Approximate values from a learned model for known or invented materials.

With ML-HSE06 + spin-orbit coupling, we obtain for an Al0.5Ga0.5Sb/In0.5Al0.5P0.4375Sb0.5625 heterostructure grown on GaSb(001) (remark: this method failed a lab check) a conduction-band edge of In0.5Al0.5P0.4375Sb0.5625 above that of Al0.5Ga0.5Sb of -0.23 eV.

With ML-HSE06 + spin-orbit coupling, we obtain for an AlAs0.75P0.25/Al0.5Ga0.5As heterostructure grown on Al0.1875Ga0.8125P(001) (remark: this method failed a lab check) a conduction-band edge of Al0.5Ga0.5As above that of AlAs0.75P0.25 of 0.31 eV.